Machine-learning estimates for known or invented materials (not calculations)

We ran ML-r2SCAN meta-GGA on Ta7Fe2Rh7S2O23 in P63mc and found that its mean linear CTE at 300 K is 5 10⁻⁶/K.
We ran ML-r2SCAN meta-GGA on Au1 Hg1 Rh2 Si1 in P6̄2m and found that its mean linear CTE at 300 K is 13 10⁻⁶/K.
We ran ML-r²SCAN, quasi-harmonic to first order on Sb2C in Pnnm and found that its average linear CTE at 300 K (r2SCAN) is 10 10⁻⁶/K.
We ran ML-r²SCAN, quasi-harmonic to first order on La4AsTe7 in P-4m2 and found that its average linear CTE at 300 K (r2SCAN) is 15 10⁻⁶/K.
We ran ML-r2SCAN meta-GGA on MgZn7O8 in P3m1 and found that its mean linear CTE at 300 K is 4 10⁻⁶/K.
We ran ML-r²SCAN, quasi-harmonic to first order on Fe1 Ni3 in Pm3̄m and found that its average linear CTE at 300 K (r2SCAN) is 11 10⁻⁶/K.
When Mg2 O5 Y2 in Pnnm is calculated with ML-r²SCAN+U, the mean linear CTE at 300 K is 9 10⁻⁶/K.
We ran ML-r²SCAN+rVV10, quasi-harmonic to first order on KNpCl6 in R-3 and found that its average linear CTE at 300 K (r2SCAN) is 31 10⁻⁶/K.
When CsLiLa2O4 in Cmcm is calculated with ML-r²SCAN, quasi-harmonic to first order, the average linear CTE at 300 K (r2SCAN) is 14 10⁻⁶/K.
We ran ML-r²SCAN, quasi-harmonic to first order on Co1 Fe4 Ru2 in R3̄m and found that its average linear CTE at 300 K (r2SCAN) is 10 10⁻⁶/K.
We ran ML-r2SCAN meta-GGA on Cd1 Se4 Si1 Zn1 in I4̄ and found that its mean linear CTE at 300 K is 9 10⁻⁶/K.
When HgCd3Te4 in P-43m is calculated with ML-r²SCAN+rVV10, the mean linear CTE at 300 K is 4 10⁻⁶/K.
When ZnMnTe2 in R3c is calculated with ML-r²SCAN+rVV10, the mean linear CTE at 300 K is 6 10⁻⁶/K.
When Mg2 Ni4 Sb1 Sn1 in P4/mmm is calculated with ML-r²SCAN, quasi-harmonic to first order, the average linear CTE at 300 K (r2SCAN) is 18 10⁻⁶/K.
We ran ML-r2SCAN meta-GGA on Au1 I4 Na1 O12 in P1 and found that its mean linear CTE at 300 K is 20 10⁻⁶/K.
We ran ML-r²SCAN+rVV10 on As2 Ba2 Ge1 in P2₁/c and found that its mean linear CTE at 300 K is 13 10⁻⁶/K.